Approximate values: calculated results with some random noise added.

The approximate r2SCAN (VASP, relaxed, force limit: 0.01) electron barrier height shift for substitutional P on Si site 2 (3 Ge and 1 Si neighbors) in layer 2 of the a-Ti0.50(Si,Ge)0.50/Si0.5Ge0.5 interface (sample 11) is -0.7 eV.
Approximate r2SCAN with HSE06 band edges puts the E_F − E_v at the interface for the WRh3/Ge (111) metal-semiconductor junction (remark: this method failed its lab check) at 0.46 eV.
In the case of the Al–Li complex (Al_Zn–Li_Zn) in zinc-blende ZnSe (No. 216), the E_b ((Al_Zn-Li_Zn)^× formed from Al_Zn^• + Li_Zn′, positive means attraction) from approximate r2SCAN is 0.48 eV.
Evaluating the lowest obtained energy ΔE_min at 3.64 Å defect spacing and charge +2, measured from the closest-pair configuration for the O–Si complex (O_N–Si_Al) in wurtzite aluminum nitride with approximate r2SCAN gives about -0.78 eV.
